ML-r²SCAN+rVV10 gives a Cd (0001) coating on WO₃ (010) (monoclinic tungsten trioxide type) (remark: this method failed a lab check) an interfacial work of separation of 0.58 J/m2.
ML-r²SCAN+rVV10 gives Os(0001) on NaF(001) (rock salt structure) (remark: this method failed a lab check) an interfacial work of separation of 0.42 J/m2.
ML-r²SCAN+rVV10 gives Zn(0001) on TaC(001) (rock salt structure) (remark: this method failed a lab check) an interfacial work of separation of 1.32 J/m2.
ML-r²SCAN+rVV10 predicts that a Pd (111) coating on Ta₃N₅ (110) (pseudobrookite type) (remark: this method failed a lab check) has an interfacial work of separation of 2.02 J/m2.
ML-r²SCAN+rVV10 predicts that a Ca (111) coating on TiSi₂ (111) (C49 structure) (remark: this method failed a lab check) has an interfacial work of separation of 2.00 J/m2.
ML-r²SCAN+rVV10 predicts that an Al (001) coating on Pb-terminated PbTiO₃ (100) (tetragonal perovskite type) (remark: this method failed a lab check) has an interfacial work of separation of 0.72 J/m2.
ML-r²SCAN+rVV10 predicts that a Li (110) coating on CaO (001) (rock salt type) (remark: this method failed a lab check) has an interfacial work of separation of 0.66 J/m2.
ML-r²SCAN+rVV10 predicts that TiN(001) on HfO2(001) (baddeleyite structure) (remark: this method failed a lab check) has an interfacial work of separation of 1.40 J/m2.
ML-r²SCAN+rVV10 predicts that Tl(0001) on ZnWO4(010) (wolframite structure) (remark: this method failed a lab check) has an interfacial work of separation of 0.48 J/m2.
ML-r²SCAN+rVV10 predicts that Sb(0001) on TiSi-ended Ti5Si3(0001) (Mn5Si3 structure) (remark: this method failed a lab check) has an interfacial work of separation of 1.43 J/m2.
ML-r²SCAN+rVV10 predicts that a Na (110) coating on YAlO₃ (100) (orthorhombic perovskite type) (remark: this method failed a lab check) has an interfacial work of separation of 0.72 J/m2.
ML-r²SCAN+rVV10 gives Mo(110) on YB6(111) (calcium hexaboride structure) (remark: this method failed a lab check) an interfacial work of separation of 3.42 J/m2.